Task: estimate the ML-r2SCAN+SOC result for rhombohedral cesium lanthanum sulfide CsLaS2 (No. 166).
Answer: energy separation of the spin-split conduction bands 0.0 meV